Surrogate-model predictions

surrogate r2SCAN+rVV10 gives TiRu (111) (Pm-3m) on a HfS<sub>2</sub> (0001) (P-3m1) substrate (remark: this method failed a lab check: work of separation) a W<sub>sep</sub> of 1.98 J/m^2.

surrogate r2SCAN+rVV10 gives Nb<sub>5</sub>Si<sub>3</sub> (100) (I4/mcm) on a Ta<sub>2</sub>N (10-10) (P-31m) substrate a W<sub>sep</sub> of 4.32 J/m^2.

surrogate r2SCAN+rVV10 gives Ag (110) (Fm-3m) on a MnPd (001) (P4/mmm) substrate a W<sub>sep</sub> of 2.52 J/m^2.

surrogate r2SCAN+rVV10 predicts that SnO<sub>2</sub> (110) (P4<sub>2</sub>/mnm) on a SrCN<sub>2</sub> (01-12) (R-3m) substrate has a W<sub>sep</sub> of 1.09 J/m^2.

surrogate r2SCAN+rVV10 predicts that IrO<sub>2</sub> (110) (P4<sub>2</sub>/mnm) on a FeGa<sub>3</sub> (001) (P4<sub>2</sub>/mnm) substrate (remark: this method failed a lab check: work of separation) has a W<sub>sep</sub> of 2.76 J/m^2.

surrogate r2SCAN+rVV10 predicts that K (110) on top of In<sub>2</sub>O<sub>3</sub> (11−20) (corundum structure) (remark: this method failed a lab check: a work of adhesion's change between two substrates) has a W<sub>sep</sub> of 1.12 J/m^2.

surrogate r2SCAN+rVV10 gives I41/amd Sn(100) on C2/m HgCdO2(11-1) (remark: this method failed a lab check: work of separation) a W<sub>sep</sub> of 0.96 J/m^2.

surrogate r2SCAN+rVV10 predicts that CuBSe<sub>2</sub> (101) (I-42d) on a HfO<sub>2</sub> (210) (Pca2<sub>1</sub>) substrate has a W<sub>sep</sub> of 1.28 J/m^2.